Estimates, from a fitted model

For each compound: ML-estimated thermal conductivity κ [W/(m K)]; ML-estimated melting temperature [K]
Rb4O3 (P21/m) 1.11, 845
NaRhSe2 2.72, 1265
Ca2TmTaO6 2.55, 2644
BeGa1.98Cr0.02O4 11.7, 1934
Sb0.02In0.98 48.7, 404
Ba0.4Ca0.6F2 3.19, 1467
Cs2IrBr6 0.58, 783
Cu0.68Ag0.3InTe1.88S0.12 1.28, 1008
Cs6SO6 0.63, 897
ZnIn2SSe3 2.53, 1322
YbGe3As4 8.3, 1022
CsCo2Te3 2.23, 1080
SiNF 21.1, 1295
Pt3Sb 3.49, 1454
K5YPNO7 0.98, 1197
Hf3Ni3P4 6.2, 1985
Sr6Mn23 3.82, 1305
BeAs 12.6, 1432
Ca4SmFe3O10 3.72, 1824
HfRhSb (F-43m) 9.5, 2033
Sm5Y3O12 4.04, 2510
BaHgSnO4 (Fdd2) 1.97, 1447
CoSbTe 5.4, 1258
AgPrTe2 0.89, 1401
OsSn 13.8, 1875
SrSbPbS3F 0.72, 1056
Pr3Al5O12 7.7, 2097
NdScSe3 (R-3c) 1.37, 1723
Sc0.01Al0.99N 73, 2776
HC0.05Rh0.95O2 7.2, 1253